Predictions of a model fitted to DFT for real and hypothetical materials (not calculations)

According to ML-r2SCAN with HSE06 band edges, N on O's site in Al2SiO5 (P-1) (in the growth that favours it most) (remark: further charges may be stable) has a formation energy with Fermi level in mid gap of 1.73 eV. At the ML-r2SCAN on a learned potential's paths level, vacancy-mediated Cu self-diffusion in Rh3CuAl4 (P4/mmm, no. 123) (path: the easiest) shows a migration barrier of 1.63 eV.